## amorphous SiO$_2$/HfO$_2$ stack with an oxide layer whose cations are 50% protactinium and 50% yttrium at a combined areal density of 3.6×10¹⁴ cm⁻²
ML-r²SCAN results
remark: a learned potential made the glass; this method failed a lab check; the HfO2 is largely crystalline
threshold shift: -0.200 V

## SiO$_2$/HfO$_2$ (amorphous, oxide dipole layer with P/Pa = 75/25)
ML-r²SCAN results
remark: a learned potential made the glass; this method failed a lab check; the HfO2 is largely crystalline
threshold shift: -0.555 V

## SiO$_2$/HfO$_2$ (amorphous, oxide dipole layer with Tc/Sr = 75/25)
ML-r²SCAN results
remark: a learned potential made the glass; this method failed a lab check; the HfO2 is largely crystalline
threshold shift: -0.530 V

## SiO$_2$/HfO$_2$ (amorphous, oxide dipole layer with Bi/Eu = 75/25)
ML-r²SCAN results
remark: a learned potential made the glass; this method failed a lab check; the HfO2 is largely crystalline
threshold shift: -0.700 V

## amorphous SiO2/HfO2 with an oxide layer of 50% Al and 50% Ga
ML-r²SCAN results
remark: a learned potential made the glass; this method failed a lab check; the HfO2 is largely crystalline
threshold shift: 0.166 V

## amorphous SiO2/HfO2 with an oxide layer of 50% P and 50% Sr
ML-r²SCAN results
remark: a learned potential made the glass; this method failed a lab check; the HfO2 is largely crystalline
threshold shift: -0.692 V

## SiO$_2$/HfO$_2$ (amorphous, oxide dipole layer with P/Ra = 75/25)
ML-r²SCAN results
remark: a learned potential made the glass; this method failed a lab check; the HfO2 is largely crystalline
threshold shift: -0.755 V

## amorphous SiO$_2$/HfO$_2$ stack with a layer of actinium oxide at a cation areal density of 3.6×10¹⁴ cm⁻²
ML-r²SCAN results
remark: a learned potential made the glass; this method failed a lab check; the HfO2 is largely crystalline
threshold shift: -0.599 V

## SiO$_2$/HfO$_2$ (amorphous, oxide dipole layer with Ti/P = 75/25)
ML-r²SCAN results
remark: a learned potential made the glass; this method failed a lab check; the HfO2 is largely crystalline
threshold shift: -0.207 V

## SiO$_2$/HfO$_2$ (amorphous, oxide dipole layer with Sc/Ce = 75/25)
ML-r²SCAN results
remark: a learned potential made the glass; this method failed a lab check; the HfO2 is largely crystalline
threshold shift: -0.304 V

## SiO$_2$/HfO$_2$ (amorphous, oxide dipole layer with Ti/Ge = 75/25)
ML-r²SCAN results
remark: a learned potential made the glass; this method failed a lab check; the HfO2 is largely crystalline
threshold shift: -0.081 V

## SiO$_2$/HfO$_2$ (amorphous, oxide dipole layer with Po/B = 75/25)
ML-r²SCAN results
remark: a learned potential made the glass; this method failed a lab check; the HfO2 is largely crystalline
threshold shift: -0.895 V